Estimates, from a fitted model

# ML-estimated Debye θ [K]; ML-estimated melting temperature [K]; ML-estimated nanoindentation hardness [GPa]
InSiSe3 | 200 1100 2.0
FeNiO2 [Fm-3m] | 480 1800 5.0
BaFe1.99Os0.01As2 | 294 1600 3.4
Mo0.94Hf0.06 | 428 2700 4.1
SrCaNiAsP | 290 1500 4.4
Ag4SnBi [F-43m] | 157 760 1.9
CaMg2Ge2 | 373 1300 4.1
SrBi2S4 | 207 1200 1.2